Source of all values: a machine-learned model estimating the named method's output, not calculations or measurements. Some random noise has been added.

Surrogate r2SCAN puts the work of adhesion (energy per area to part the interface into relaxed surfaces, leaving the impurity where the energy is lower) for the interface between Au(001) and rock salt-type NaCl(001) containing an amount of Cr equivalent to 0.89 ML (remark: not checked against measurements) at 0.09 J/m2.
The segregation energy (final minus initial energy as the dopant leaves the semiconductor interior for the best interface site) that surrogate r2SCAN assigns to one Pt atom in an interstitial position where Hf2Cu meets Si(001) (remark: an idealized interface) is -3.4 eV.
Evaluating the neutral-interstitial binding energy for the defect in silicon made by adding the Mn_i defect to the BiV cluster with surrogate HSE06 gives 2.57 eV.
For the interstitial trapping energy for a vacancy whose nearest neighbours include two Be in Ge (Fd-3m) after capturing a single Pd interstitial (remark: all defects neutral), the surrogate HSE06 value is about 3.3 eV.
In this work, the interfacial segregation energy for Bi substituting for Si placed at the amorphous ZrO1.71N0.19-on-SiGe3(001) interface (remark: an idealized interface; a learned potential made the glass) at the surrogate r2SCAN level is -1.3 eV.
The surrogate HSE06 pair binding energy (energy of the isolated neutral defects minus that of the neutral pair) for the nearest-neighbour configuration of one Zn atom in an interstitial position and the Y-on-Si substitution in Si (Fd-3m) is 2.5 eV.
Density functional theory with surrogate r2SCAN puts the interfacial segregation energy for Ta at an interstitial site at an interface site in the Sc5Pb3 (relaxed from COD 2310215)/Ge(001) stack (remark: an idealized interface) at -2.23 eV.
With the surrogate r2SCAN functional, the bulk-to-interface segregation energy for N substituting for Ge where TiIr meets Ge(001) (remark: an idealized interface) works out to -1.0 eV.
The neutral-pair binding energy obtained with surrogate HSE06 for Se on the O sublattice and the O vacancy side by side in rock-salt MgO is 0.8 eV.
In surrogate HSE06, the binding energy (separated minus paired, all defects neutral) associated with a single Y atom replacing Si and the Ga_Si substitutional defect in adjacent positions in the Si (Fd-3m) lattice is 0.84 eV.
The interfacial dopant segregation energy that surrogate r2SCAN assigns to a single Li interstitial sitting between the PdGe (MnP type) film and the Si(111) surface (remark: an idealized interface) is -0.77 eV.
The surrogate r2SCAN value of the relaxed separation work (lower of the values for leaving the impurity on the film or on the substrate) for α-cristobalite-type SiO2(111) coated with CuPd(110), with 12.4 F atoms per square nanometre at the boundary (remark: not checked against measurements) is about 0.7 J/m².
Modelling the nearest-neighbour configuration of Zr at an interstitial site and W on the Si sublattice in SiGe with surrogate HSE06, one finds that the pair binding energy (energy of the isolated neutral defects minus that of the neutral pair) is 2.2 eV.
Within surrogate r2SCAN, the interfacial segregation energy for Pd at an interstitial site sitting between the amorphous Al2Ti2O7 film and the Si(001) surface (remark: an idealized interface; a learned potential made the glass) comes to -0.1 eV.
